BaMoSi₃ in C2/m, Ba–Mo antisite pair, charge: 0; ML-r2SCAN; energy to exchange two nearby atoms: 4.94 eV
ZrS₃ monolayer on a ZrTe₂ electrode; ML-r2SCAN+rVV10; unrelaxed work of separation: 0.27 J/m²
Ge3MoW2O15 in C2/c, (110) surface, from the bulk band edges; ML-r2SCAN; ionization energy: 8.90 eV
bilayer SnF₄; ML-r2SCAN+rVV10 (remark: this method failed a lab check); work of separation: 0.472 J/m²